Machine-learning estimates, not calculations

Calculations on the tetragonal MoO₂ (100)/B2 HoRh (110) interface with surrogate r2SCAN+rVV10 yield a work of separation of 2.74 J/m².
Calculations on the cubic YPd₃ (100)/cubic SrSe (100) interface with surrogate r2SCAN+rVV10 (remark: this method failed a lab check: work of separation) yield a work of separation of 1.27 J/m².